Calculated results with some random noise added

With approximate HSE06, we obtain for Mg on Zn's site next to a vacancy of Zn in wurtzite ZnO (P63mc) a binding energy (positive if they attract) (Fermi level at the valence band's top) of -0.14 eV.
With approximate HSE06, we obtain for a nearest-neighbor Be<sub>Ga</sub>–Si<sub>Ga</sub> pair in cubic GaAs a binding energy (positive if they attract) (Be_Ga(-1) + Si_Ga(+1) → Be_Ga–Si_Ga(0)) of -0.03 eV.
Calculations on Al migration by the interstitial mechanism in GaN (P63mc) (wurtzite, charge +3) with approximate r²SCAN yield a migration barrier (within the (0 0 1) plane) of 1.45 eV.
With approximate HSE06, we obtain for Mg on Zn's site next to interstitial O in InGaZnO4 (P2/m) (an ordered alloy) a binding energy (positive if they attract) (between neutral defects) of 0.25 eV.
Calculations on a nearest-neighbor La<sub>Zr</sub>–V<sub>O</sub> pair in monoclinic ordered Hf<sub>0.5</sub>Zr<sub>0.5</sub>O<sub>2</sub> (Pc, No. 7) (modeled as an ordered alloy) with approximate HSE06 yield a binding energy (positive if they attract) (La_Zr(-1) + v_O(-2) → La_Zr–v_O(-3)) of 0.23 eV.
With approximate HSE06, we obtain for B on Si's site next to O on N's site in beta-Si3N4 (P63/m) a transition level above valence band (0/-2) of 5.01 eV.
Calculations on a nearest-neighbor Cl<sub>O</sub>–Ta<sub>Zr</sub> pair in baddeleyite (ZrO<sub>2</sub>) with approximate HSE06 yield a binding energy (positive if they attract) (Cl_O(+1) + Ta_Zr(+1) → Cl_O–Ta_Zr(+2)) of -0.24 eV.
Calculations on Y on Sn's site next to Y on Sn's site in α-SnO (P4/nmm) with approximate HSE06 yield a binding energy (positive if they attract) (Y_Sn(+1) + Y_Sn(+1) + 2 e⁻ → Y_Sn–Y_Sn(0)) of 0.31 eV.
Calculations on Br interstitial migration in monoclinic Al<sub>2</sub>O<sub>3</sub> (C2/m, No. 12) (θ-phase, singly positive) with approximate r²SCAN yield a migration barrier (along [0 1 0]) of 0.86 eV.
With approximate HSE06, we obtain for N on O's site next to interstitial Li in α-quartz SiO2 (P3221) a transition level above valence band (+1/0) of 2.52 eV.
Calculations on vacancy-assisted diffusion of substitutional Ga on Rh sites in cubic Rh (Fm-3m, No. 225) (fcc) with approximate r²SCAN yield a migration barrier (in all three dimensions) of 1.26 eV.
With approximate HSE06, we obtain for a nearest-neighbor Al<sub>Hf</sub>–Mg<sub>Hf</sub> pair in monoclinic HfO<sub>2</sub> (P2<sub>1</sub>/c, No. 14) (remark: the host may rearrange around Al_Hf–Mg_Hf(-1)) a transition level above valence band (-1/-3) of 2 eV.
Calculations on B interstitial migration in cubic TiC (Fm-3m, No. 225) (rock-salt) with approximate r²SCAN yield a migration barrier (in all three dimensions) of 1.03 eV.
With approximate r²SCAN, we obtain for Ar interstitial migration in cubic Cu<sub>2</sub>O (Pn-3m, No. 224) (cuprite, net charge 0) a migration barrier (in all three dimensions) of 0.34 eV.
Calculations on a nearest-neighbor F<sub>O</sub>–N<sub>O</sub> pair in hafnon (HfSiO<sub>4</sub>) with approximate HSE06 yield a transition level below conduction band (+2/+1) of 6.08 eV.
With approximate HSE06, we obtain for a nearest-neighbor B<sub>Al</sub>–N<sub>i</sub> pair in w-AlN (remark: the host may rearrange around B_Al–N_i(-3); B_Al–N_i(-3) may not be converged) a binding energy (positive if they attract) (B_Al(0) + N_i(-3) → B_Al–N_i(-3)) of 1.4 eV.
With approximate HSE06, we obtain for a vacancy of La next to a vacancy of O in rhombohedral LaAlO3 (R-3c) a binding energy (positive if they attract) (v_La(-3) + v_O(+1) → v_La–v_O(-2)) of 0.81 eV.
Calculations on a nearest-neighbor B<sub>C</sub>–Sn<sub>C</sub> pair in cubic diamond (C) with approximate HSE06 yield a binding energy (positive if they attract) (B_C(-1) + Sn_C(0) + h⁺ → B_C–Sn_C(0)) of 2.13 eV.
With approximate r²SCAN, we obtain for P migration by the interstitial mechanism in Y2O3 (Ia-3) (bixbyite, charge +5) (remark: r2SCAN's barrier changed by -0.50 eV from the smaller supercell to the larger, so it may not be converged in the cell's size) a migration barrier (in all three dimensions) of 2.14 eV.
With approximate HSE06, we obtain for C on Si's site next to a vacancy of Ge in zinc-blende SiGe (F-43m) (an ordered alloy) (remark: C_Si–v_Ge(0) can rearrange into a lower defect; C_Si(0) can rearrange into a lower defect; v_Ge(0) can rearrange into a lower defect) a binding energy (positive if they attract) (C_Si(0) + v_Ge(0) → C_Si–v_Ge(0)) of 0.19 eV.
With approximate r²SCAN, we obtain for vacancy-assisted diffusion of substitutional In on Mg sites in cubic MgO (Fm-3m, No. 225) (rock-salt, singly negative) a migration barrier (in all three dimensions) of 2.31 eV.
With approximate HSE06, we obtain for a nearest-neighbor Cl<sub>C</sub>–V<sub>C</sub> pair in 4H-SiC (remark: Cl_C–v_C(+5) may not be converged) a binding energy (positive if they attract) (Cl_C(+3) + v_C(+2) → Cl_C–v_C(+5)) of -2.06 eV.
Calculations on a nearest-neighbor Li<sub>Ga</sub>–V<sub>O</sub> pair in beta-Ga<sub>2</sub>O<sub>3</sub> with approximate HSE06 yield a transition level above valence band (+2/+1) of 1.1 eV.